Surrogate-model predictions

When ScNi2(111)/Na(110) is calculated with ML-predicted r²SCAN+rVV10, the work of interfacial separation is 1.43 J/m^2.

When LaGa2(10-12)/Ti4O5(100) is calculated with ML-predicted r²SCAN+rVV10, the work of interfacial separation is 1.66 J/m^2.

When Ni2Ge(100)/TaSb2(20-1) is calculated with ML-predicted r²SCAN+rVV10, the work of interfacial separation is 2.02 J/m^2.

We ran ML-predicted r²SCAN+rVV10 on Cu2CdGeSe4(001)/Sr3Sn2O7(100) and found that its work of interfacial separation is 0.71 J/m^2.

When Pm-3m SrTiO3(110) on Fm-3m CaF2(110) is calculated with ML-predicted r²SCAN+rVV10, the work of interfacial separation is 0.92 J/m^2.

When Pm-3m PrCd(111) on P-6m2 WN(10-10) is calculated with ML-predicted r²SCAN+rVV10, the work of interfacial separation is 2.22 J/m^2.

When Co2MnSi(110)/SnO(001) is calculated with ML-predicted r²SCAN+rVV10 (remark: this method failed a lab check: work of separation), the work of interfacial separation is 1.43 J/m^2.

When CaO2(001)/Zr3GeO8(001) is calculated with ML-predicted r²SCAN+rVV10, the work of interfacial separation is 0.57 J/m^2.

When Te2SO7(010)/BaGeO3(001) is calculated with ML-predicted r²SCAN+rVV10, the work of interfacial separation is 0.17 J/m^2.

We ran ML-predicted r²SCAN+rVV10 on NbGe2(0001)/YNi2(111) and found that its work of interfacial separation is 3.36 J/m^2.

When P4/nmm HfSiS(001) on Pm-3m LiTl(110) is calculated with ML-predicted r²SCAN+rVV10, the work of interfacial separation is 0.66 J/m^2.

We ran ML-predicted r²SCAN+rVV10 on Im-3m W(110) on Pnma NdScO3(100) (remark: this method failed a lab check: work of separation) and found that its work of interfacial separation is 2.28 J/m^2.